A machine-learned model estimated all of the following values to approximate the stated functional; they are not calculations or measurements. Some random noise has been added.

For the C_i–Sc_i center in C (No. 227), the pairing energy (> 0 is attractive) for neutral defects expected from ML-estimated HSE is 4.9 eV.
Next is the Cu–Ni complex (Cu_i–Ni_Hf) in o-hafnium(IV) oxide (Pca2_1), where ML-estimated HSE puts the complex binding energy (positive = bound) for neutral defects at 6.48 eV.
The binding energy (positive if they attract) (between neutral defects) obtained with ML-estimated HSE for the chlorine-lithium pair (ClTe–LiCd) in cubic cadmium telluride is 2.0 eV.
The predicted binding energy (positive if they attract) (between neutral defects) for a vacancy of Ge next to Ag on Ge's site in rutile GeO2 (P42/mnm), using ML-estimated HSE, is 1.4 eV.
[ML-estimated HSE] The pair binding energy for neutral pair from neutral constituents (energy released on pairing) for the ruthenium–tungsten complex (Ru_i–W_i) in rhombohedral perovskite lanthanum aluminium oxide is 1.59 eV.
[ML-estimated HSE] The pair binding strength (energy by which the neutral pair lies below its separate neutral constituents) for a defect pair in ML MoSe2 with aluminum at a site normally held by Mo next to one oxygen atom adsorbed on the sheet is about 1.6 eV.
Estimated binding energy (positive = bound) for neutral defects for a pair made of a substitutional C impurity at the As site and a substitutional Cl impurity at the As site in B3 AlAs (ML-estimated HSE): 1.73 eV.
